* Fr2LiPrCl6 in Fm-3m, cubic: ML-r2SCAN + spin-orbit coupling (remark: 4f levels left out) r²SCAN bandgap including SOC 5.26 eV